- monoclinic C$_{12}$GeP$_{4}$ in No. 4: ML-r2SCAN+U predicted gap slope with log volume 1.1 eV
- monoclinic NbO$_{6}$SnY in No. 14: ML-r²SCAN predicted gap slope with log volume -2.6 eV
- orthorhombic C$_{12}$H$_{8}$Br$_{2}$CoN$_{4}$ in No. 58: ML-r²SCAN predicted gap slope with log volume 0.7 eV
- orthorhombic FO$_{3}$Rb$_{2}$V in No. 62: ML-r²SCAN predicted gap slope with log volume -0.1 eV
- SrSm2Sb2O7 in P-1: ML-r²SCAN (remark: 4f levels left out) predicted gap slope with log volume 3.6 eV
- orthorhombic AgC$_{5}$Cs$_{2}$N$_{5}$S$_{5}$Zn in No. 31: ML-r²SCAN predicted gap slope with log volume 0.9 eV
- monoclinic O$_{14}$SmTi$_{4}$Y$_{3}$ in No. 15: ML-r²SCAN (remark: 4f levels left out) predicted gap slope with log volume -2.2 eV
- monoclinic CuF$_{8}$Li$_{2}$Ru in No. 14: ML-r²SCAN predicted gap slope with log volume 0.6 eV